Surrogate-model predictions for known or invented materials

Crystal, Space group, System, Functional, Result
GdSnNbO6, P42nm, -, ML-DFT (r2SCAN), hole eff. mass 2.19 mₑ
Zn₃BeTe₄, No. 121, carriers: holes, "ML-HSE06 with spin-orbit coupling where it matters, averaged at 300 K, over all directions", avg. mh* at the HSE06 level 0.46 mₑ
Sr₂PdSb, No. 147, -, ML-r2SCAN+rVV10, hole eff. mass 0.88 mₑ
Li7Ge3BiS6, C2/m, -, ML-r2SCAN+rVV10, hole eff. mass 0.36 mₑ